Rough figures, taken from calculations and perturbed at random

{"compound": "theta-Al2O3", "space_group": "C2/m", "system": "Hf_Al-Si_Al pair", "method": "approximate HSE06", "thermodynamic +2/0 level above the valence band [eV]": 4.9}